Machine-learning estimates, not calculations

Q: What does estimated HSE06 give for the N_As-Li_i complex in cubic BAs (F-43m)?
A: The pair binding energy (N_As(-1) + Li_i(+1) → N_As–Li_i(0)) is 0.94 eV.

Task: estimate the surrogate HSE06 result for In on La's site next to interstitial Cr in hexagonal La2O3 (P-3m1).
Answer: reaction energy gain for In_La(0) + Cr_i(+2) → In_La–Cr_i(+2) 0.67 eV

Q: What does ML-predicted HSE06 give for Ag on the Zn sublattice directly beside the Zn monovacancy in wurtzite ZnO?
A: The binding energy when E_F lies at mid-gap is 0.43 eV.

Task: estimate the surrogate HSE06 result for one Mg atom in place of a host Si atom paired with Fe at an interstitial site at nearest-neighbour distance in 4H-SiC.
Answer: charge-neutral pair binding energy 3.5 eV

Task: estimate the ML-estimated HSE06 result for the V_Ge-Ni_i complex in germanium.
Answer: binding energy evaluated at mid-gap 1.31 eV

Q: What does ML-predicted HSE06 give for a nearest-neighbor pair of substitutional Te on the O sublattice and C at an O site in MgO (Fm-3m)?
A: The binding energy evaluated at the valence band's top is -1.94 eV.

Q: What does ML-estimated HSE06 give for the first-neighbour pair formed by one In atom in place of a host Hf atom and the Mn interstitial in monoclinic HfO2 (P21/c)?
A: The binding energy (positive if they attract) (Fermi level at the conduction band's bottom) is 0 eV.

Q: What does estimated HSE06 give for a nearest-neighbor pair of a missing phosphorus atom and an iron atom occupying an indium site in zinc-blende InP?
A: The energy lowering upon pairing, Fe_In(-1) + v_P(0) → Fe_In–v_P(-1) is 0.76 eV.

Q: What does estimated HSE06 give for Se on the O sublattice and an interstitial N atom on neighbouring sites in α-quartz SiO2?
A: The binding energy (positive if they attract) (Se_O(+1) + N_i(+1) → Se_O–N_i(+2)) is 0.71 eV.

Task: estimate the ML-HSE06 result for Be at a site normally held by Ga directly beside substitutional O on the Ga site in beta-Ga2O3.
Answer: complex binding energy, Be_Ga(-1) + O_Ga(0) → Be_Ga–O_Ga(-1) 0.51 eV

Task: estimate the ML-predicted HSE06 result for a complex of Si substituting for As and Sb substituting for Ga at nearest-neighbour separation in zinc-blende GaAs.
Answer: neutral binding energy 2.27 eV

Q: What does ML-predicted HSE06 give for H at an interstitial site next to an extra Mn atom between lattice sites in SiGe, ordered as zinc blende (the real alloy is random)?
A: The binding energy, neutral complex from neutral partners is 1.86 eV.

Q: What does ML-estimated HSE06 give for La substituting for In next to W at an In site in bixbyite In2O3?
A: The complex binding energy with E_F at mid-gap is 0.19 eV.

Q: What does ML-predicted HSE06 give for the Zn_Si substitutional defect adjacent to the F interstitial in sinoite (Si2N2O)?
A: The energy released by the reaction Zn_Si(0) + F_i(+1) → Zn_Si–F_i(+1) is 1.07 eV.

Q: What does ML-HSE06 give for the Y_Be-Co_i pair in wurtzite BeO (P63mc)?
A: The binding energy (positive if they attract) (Fermi level at the valence band's top) is -1.79 eV.

Task: estimate the ML-predicted HSE06 result for the nearest-neighbour configuration of the Br_As substitutional defect and substitutional Li on the In site in CuAu-I ordered InGaAs2 (an ordered alloy).
Answer: equilibrium binding energy at mid-gap 1.58 eV